Neural-network predictions for possibly hypothetical materials

Task: estimate the ML-r²SCAN result for Zn2FeTe6 [C2/m, No. 12].
Answer: ω_p 2.23 eV